Values estimated by a neural network for possibly hypothetical materials (not simulated directly):

According to ML-r²SCAN, La5AlSn2 (space group No. 140) has a ħω_p of 1.72 eV.

According to ML-r²SCAN, FeCo3Sn4 (space group No. 189) has an αV/3 at 300 K of 13.7 ppm/K.

At the ML-r²SCAN level, RhAl3 (space group No. 115) shows an αV/3 at 300 K of 9.4 ppm/K.

According to ML-r2SCAN+rVV10, the neutral O vacancy (V_O) in GaNbO4 (space group No. 12) (oxygen-rich environment) has a ΔEf of 5.27 eV.

According to an ML model of the study of a defect (r2SCAN+rVV10, against HSE06's band edges), interstitial F in AgGaTeSe (space group I212121) (remark: further charges may be stable) has a ΔEf of the defect at midgap under optimal growth conditions for its formation of 0.88 eV.

At the ML-r²SCAN level, IrAsSe (space group P213) shows a valence-band hole effective mass of 0.51 m0.

At the ML-r²SCAN level, AgBi5O8 (space group No. 216) shows an estimated band-gap energy of 2.38 eV.

According to ML-r2SCAN+rVV10, the (010) surface of KAu5Ag8 (space group Cmmm) has an E_surf of 0.95 J/m^2.

At the ML-HSE06 + spin-orbit coupling level, the CdSTe (Te fraction 0.9375)–HgCdTe (Hg fraction 0.25) heterointerface grown on Zn0.375Cd0.625Te(001) (remark: this method failed a lab check) shows a conduction band discontinuity ΔEc (positive if higher in the second layer) of -0.23 eV.

At the ML-GGA-PBEsol level, MgRhCu2 (space group No. 123) shows an estimated band-gap energy of 0.00 eV.

At the ML-GGA-PBEsol level, the (001) face of CuSi (space group No. 71) shows an E_surf of 1.02 J/m^2.

According to ML-PBEsol + spin-orbit coupling, TiInC2 (space group P-3) has a bulk resistivity at room temperature of 17.5 uOhm cm.